Surrogate-model predictions

- wurtzite GaN, complex of beryllium replacing a gallium atom and a N_i interstitial: ML-HSE06 (remark: shallow levels aren't counted) +2/+1 charge-state transition energy above the VBM 0.87 eV
- m-HfO2, As on Hf's site next to Re on Hf's site: ML-estimated HSE06 (remark: shallow levels aren't counted) transition level above valence band (+4/+3) 1.73 eV
- Hf0.5Zr0.5O2 in hafnia's polar orthorhombic form, with Hf and Zr in alternate (001) planes, W on Hf's site next to a vacancy of Hf: ML-HSE06 (remark: shallow levels aren't counted) (-5/-7) level measured from the valence band maximum 5.46 eV
- bixbyite Y2O3, Si_O-Ti_Y complex: estimated HSE06 (remark: shallow levels aren't counted) transition level above valence band (-2/-3) 5.64 eV
- zircon (ZrSiO4), B on Zr's site next to Ti on Zr's site: ML-HSE06 (remark: shallow levels aren't counted) thermodynamic charge transition level (-1/-2) from the valence band 4.21 eV
- 2H-MoS2 in P63/mmc, scandium at a molybdenum site beside carbon in place of one sulfur atom: surrogate HSE06 (remark: shallow levels aren't counted) (0/-1) level measured from the valence band maximum 0.17 eV
- α-quartz GeO2, In atom occupying a Ge site next to Nb on the Ge site: ML-predicted HSE06 (remark: shallow levels aren't counted) ε(+2/+1) referenced to the valence band edge 0.04 eV
- tetragonal SrTiO3 in I4/mcm, Mo on Sr's site next to Sn on Sr's site: ML-predicted HSE06 (remark: shallow levels aren't counted) +6/+5 thermodynamic level (from VBM) 1.27 eV
- alpha-Al2O3 in R-3c, Ga_Al-C_i pair: estimated HSE06 (remark: shallow levels aren't counted) ε(-1/-2) above the valence band maximum 5.5 eV
- bixbyite In2O3 in Ia-3, vacant O site beside O on the In site: ML-estimated HSE06 (remark: shallow levels aren't counted) position of the +3/+2 level above the VBM 1.31 eV
- anatase TiO2, N on O's site next to Sb on Ti's site: surrogate HSE06 (remark: shallow levels aren't counted) transition level above valence band (+8/+6) 1.11 eV
- β-Ga2O3, interstitial F atom and the Ni_i defect side by side: ML-predicted HSE06 (remark: shallow levels aren't counted) +1/0 thermodynamic level (from VBM) 2.94 eV